Estimated by a model fitted to DFT

surrogate r2SCAN+rVV10 predicts that GaP(100)/SrSb2O6(10-12) has a work of separation of 1.8 J/m². surrogate r2SCAN+rVV10 predicts that FeNi3(110)/MgSiN2(010) (remark: this method failed a lab check: work of separation) has a work of separation of 2.2 J/m². surrogate r2SCAN+rVV10 gives Imm2 Cu2SnTe3(010) on P42/mnm IrO2(100) a work of separation of 1.3 J/m². surrogate r2SCAN+rVV10 predicts that YGe(111)/Sb(0001) has a work of separation of 0.8 J/m². surrogate r2SCAN+rVV10 gives P63/mmc Zn(0001) on P63mc AlN(10-10) (remark: this method failed a lab check: work of separation) a work of separation of 1.4 J/m². surrogate r2SCAN+rVV10 predicts that AuSn(10-11)/δ-NbN(100) has a work of separation of 1.6 J/m². surrogate r2SCAN+rVV10 predicts that Lu(10-11)/CaAgP(10-10) (remark: this method failed a lab check: work of separation) has a work of separation of 2.7 J/m². surrogate r2SCAN+rVV10 gives Fe(110)/monoclinic HfZrO4(10-2) [ferroelectric hafnia (210)] (remark: this method failed a lab check: work of separation) a work of separation of 1.5 J/m². surrogate r2SCAN+rVV10 predicts that PbBrF(001)/MgO(100) has a work of separation of 0.3 J/m². surrogate r2SCAN+rVV10 gives YSi(001)/LuIr2(110) a work of separation of 3.4 J/m². surrogate r2SCAN+rVV10 predicts that ScAl3(100)/ThO2(111) (remark: this method failed a lab check: work of separation) has a work of separation of 1.1 J/m². surrogate r2SCAN+rVV10 predicts that Ag(110)/VH2(111) has a work of separation of 1.6 J/m². surrogate r2SCAN+rVV10 gives Sr(111) on top of SiO2(110) (rutile structure) (remark: this method failed a lab check: a work of adhesion's change between two substrates) a work of separation of 1.2 J/m². surrogate r2SCAN+rVV10 predicts that P6/mmm NbAu2(11-20) on P-6m2 WC(11-20) has a work of separation of 4.4 J/m². surrogate r2SCAN+rVV10 gives Imm2 Cu2SnTe3(010) on P-62m Pd2Si(10-10) a work of separation of 1.3 J/m². surrogate r2SCAN+rVV10 predicts that YGa2(0001)/RuO2(101) has a work of separation of 3.9 J/m².